Estimates, from a fitted model

For each compound: ML-estimated lattice thermal conductivity [W/m·K]; ML-estimated shear modulus [gigapascals]
NiGa3, 1.87, 53
RuSi3 [P4_2/mnm, tetragonal], 8.7, 100
TiOS, 4.44, 46.4
DySmS3, 2.29, 37.8
ScCo2S4, 7.6, 40.4
EuMg1.75Zn0.25Bi2 [P-3m1], 2.29, 22.3
MnRePt2Se5S, 4.21, 28.0
Ge0.5Pb0.5S, 1.06, 17.5